We used a machine-learned model to estimate what the named method would give for every value below; these are not calculations or measurements. Some random noise has been added.

For a single B adatom immediately neighbouring one Cl atom adsorbed on the sheet in MoSe₂ monolayer, the binding energy (drop in energy from two distant neutral defects to one neutral pair) at the estimated HSE level of theory is about 2.36 eV.
Result for Li on Ga's site next to Mn on Ga's site in InGaZnO4 (P2/m, an ordered alloy), estimated HSE level, binding energy (positive if they attract) (between neutral defects): 2.5 eV.
Estimated HSE | the Mo_B-Pd_i associate in hexagonal BN | pair binding energy (neutral pair from neutral constituents, energy cost of separating the pair) | 1.7 eV
The entry for a complex of a vacant tin site and a substitutional ruthenium impurity at the tin site (VSn–RuSn) in rutile SnO2 records the estimated HSE binding energy for neutral defects (energy released on pairing) as about 2.6 eV.
Method: estimated HSE; property: pairwise binding energy; structure: a single B atom replacing Mo with the Cl-on-Se substitution as its nearest neighbour in MoSe₂ monolayer (remark: all defects neutral); value: 2.26 eV.
In the estimated HSE description of a defect pair of sulfur-site carbon and a sulfur vacancy in zinc-blende ZnS (F-43m), the pairing energy (positive = bound) for neutral defects is 3.35 eV.
When the first-neighbour pair formed by N occupying one Se site and a single As atom replacing Se in MoSe₂ monolayer (remark: all defects neutral) is treated with estimated HSE, the binding energy is 0.8 eV.
Based on estimated HSE, the binding energy of the complex (energy cost of separating the pair) for neutral defects for Na on Zn's site next to interstitial Hf in zinc-blende ZnS (F-43m) is estimated at about 4.1 eV.
For S on As's site next to interstitial Mn in zinc-blende GaAs (F-43m), the pair binding energy (positive if bound) for neutral pair from neutral constituents expected from estimated HSE is 0.2 eV.
The estimated HSE binding energy (positive if they attract) (between neutral defects) for the complex formed by Cl in an interstitial position and N in an interstitial position (Cl_i–N_i) in zircon (ZrSiO4) is 3.3 eV.
The binding energy for neutral defects (positive means attraction) obtained with estimated HSE for a vacancy of Ge next to As on Ge's site in alpha-quartz GeO2 (P3121) is 4.5 eV.
For the binding energy (positive if they attract) (between neutral defects) of the (Sn_Ti–Te_O) defect complex in rutile TiO2, estimated HSE yields about 0.6 eV.
